Estimates, from a fitted model

For each compound: ML-estimated α_L [10⁻⁶/K]; ML-estimated melting point [K]; ML-estimated total thermal conductivity [W/(m K)]
Mn0.97Mg0.018Zn0.002Ca0.01SiO3: 9.6, 1489, 2.83
Ti$_9$In$_2$GePdC$_3$: 9.8, 1886, 8.4
Rh0.23Pd0.77: 11.3, 1720, 65
Mg$_2$MnS$_4$: 11.9, 1330, 2.29
EuNi2Si1.6Ge0.4: 12.9, 1576, 17.5
Pr$_2$Ga$_6$Bi$_3$: 14.6, 906, 6.5
Er$_2$CdGe$_2$: 12.9, 1704, 14.1
Si0.3Pb1.7O3: 12.7, 1147, 1.18
Sc$_2$YHO$_5$: 8.9, 1969, 2.83
Lu2Te3: 11.2, 1809, 1.87
Ca$_4$NdB$_3$S$_{10}$: 11.4, 1323, 1.20
Mn$_2$Os$_2$O$_7$: 6.0, 1612, 5.5